These notes report only estimates from a machine-learned model of what the named methods would give, not calculations or measurements. Some random noise has been added.

For reference, the surrogate r2SCAN segregation energy (minimum dopant energy over interface sites minus its energy within the semiconductor) for N substituting for Ge at the interface that Ge(001) forms with PdCu (remark: an idealized interface) is -1.61 eV.
This section concerns a substitutional Sn atom at the EuSi2/Si(110) interface (remark: an idealized interface), whose interface segregation energy (lowest-energy interface site minus semiconductor bulk site) in surrogate r2SCAN is -1.10 eV.
The surrogate r2SCAN value of the energy of segregation (dopant at the optimal interface site minus dopant in the semiconductor) for B on the Si sublattice at the amorphous Al2O3/Si(001) interface (remark: an idealized interface; a learned potential made the glass) is -0.14 eV.
With surrogate r2SCAN, the best-site segregation energy for a substitutional P atom at the Si(001) face beneath a layer of ScSb (remark: an idealized interface) is -1.2 eV.
As for LaRh3 on Si(111) with one vanadium atom in an interstitial position at the interface (remark: an idealized interface), the energy of segregation (dopant at the optimal interface site minus dopant in the semiconductor) with surrogate r2SCAN comes out at -2.8 eV.
If surrogate r2SCAN is used for interstitial F at the interface between VGe2 and Si(110) (remark: an idealized interface), the resulting segregation energy is -1.0 eV.
Question: For an interstitial H atom at the Ir/Si(001) interface (remark: an idealized interface), what is the interfacial segregation energy in surrogate r2SCAN? Answer: about -1.1 eV.
The minimum segregation energy (interface minus semiconductor interior, at the most favourable site) obtained with surrogate r2SCAN for the S_Si substitutional defect located at the Si(111)/Ir boundary (remark: an idealized interface) is about -2.1 eV.
Using surrogate r2SCAN, we find that the segregation energy per dopant atom for one Ti atom in an interstitial position at the boundary between SiGe(001) and a film of amorphous Ti0.6Zn0.4O1.6 (remark: an idealized interface; a learned potential made the glass) is -3.2 eV.
The entry for a substitutional P atom at the interface that Si(110) forms with Er (remark: an idealized interface) records the surrogate r2SCAN segregation energy per atom (most stable interface position minus a position inside the semiconductor) as -1.2 eV.
The entry for substitutional Zn on the Si site at an interface site in the CoSi/SiGe(001) stack (remark: an idealized interface) records the surrogate r2SCAN interfacial segregation energy as about -1.55 eV.
Surrogate r2SCAN | one Pt atom in an interstitial position at the interface of amorphous TiO2 on Si(001) (remark: an idealized interface; a learned potential made the glass) | segregation energy (minimum dopant energy over interface sites minus its energy within the semiconductor) | -2.09 eV
For Li at an interstitial site at the Yb/Si(110) interface (remark: an idealized interface), the segregation energy per dopant atom expected from surrogate r2SCAN is -0.6 eV.
The bulk-to-interface segregation energy for the Be_Ge substitutional defect placed at the Ni3Ge-on-Ge(111) interface (remark: an idealized interface), according to surrogate r2SCAN, is -0.3 eV.
